Surrogate-model predictions

Bi(01-12) [R-3m]/GaF3(10-14) [R-3c] stack by ML-predicted r2SCAN+rVV10 (remark: this method failed a lab check: work of separation) => interfacial work of separation 0.4 J m⁻²
Ru4Si3(001) [Pnma]/Cs2S3(010) [Cmc2_1] stack by ML-predicted r2SCAN+rVV10 (remark: this method failed a lab check: work of separation) => interfacial work of separation 0.76 J m⁻²
Ce(001)–BaWO4(001) interface by ML-predicted r2SCAN+rVV10 (remark: this method failed a lab check: a work of adhesion's change between two substrates) => interfacial work of separation 1.03 J m⁻²
YPt3(110) [Pm-3m]/PrScO3(001) [Pnma] stack by ML-predicted r2SCAN+rVV10 (remark: this method failed a lab check: work of separation) => interfacial work of separation 2.34 J m⁻²
Lu(10-10) [P6_3/mmc]/CaZn2P2(0001) [P-3m1] stack by ML-predicted r2SCAN+rVV10 (remark: this method failed a lab check: work of separation) => interfacial work of separation 2.35 J m⁻²
Pm-3m ScRh3(111) on I4/mcm CuAl2(211) by ML-predicted r2SCAN+rVV10 => interfacial work of separation 4.14 J m⁻²
Ga(010)–AlF3(11−20) interface by ML-predicted r2SCAN+rVV10 (remark: this method failed a lab check: a work of adhesion's change between two substrates) => interfacial work of separation 0.26 J m⁻²
Dy(0001) [P6_3/mmc]/Ho(0001) [P6_3/mmc] stack by ML-predicted r2SCAN+rVV10 => interfacial work of separation 2.39 J m⁻²